Zr-Ir-Ga compound ZrIrGa₅ (space group P4/mmm, no. 123), (1 1 2) facet; ML-r2SCAN; work function 4.54 eV